Task: estimate the ML-r²SCAN result for In1 Rh1 Yb1 [Pnma, no. 62].
Answer: real dielectric function ε1(633 nm) -5

Q: What does ML-r²SCAN give for Ag1 Mg4 Y5 [P4/mmm, no. 123]?
A: The volume is 27 A^3/atom.

Q: What does ML-r2SCAN+rVV10 give for La7BiSe5 [Cmcm]?
A: The ρ0λ along the best axis is 25 ×10⁻¹⁶ Ω m².

Q: What does ML-r²SCAN give for Ge1 Na4 S4 [P-42₁c, no. 114]?
A: The cohesive energy with SOC is 3.4 eV per atom.